A fitted model's guesses for real and hypothetical materials (not first-principles results)

With ML-DFT (r2SCAN), we obtain for MnPd2Pt5 (R3m) a C11 of 345 GPa.

Calculations on Sr2N (P-3m1) with ML-r2SCAN+rVV10 yield a C11 of 78 GPa.

With ML-r2SCAN+U, we obtain for CdFeO2 (P-421m) a C11 of 162 GPa.

Calculations on IrSF (C2/c) with ML-r2SCAN+rVV10 yield a C11 of 176 GPa.